Estimates from a network trained on simulations for possibly hypothetical materials

- NiZn3O4 (space group No. 1): ML-r2SCAN + spin-orbit coupling conduction spin splitting 0.0 meV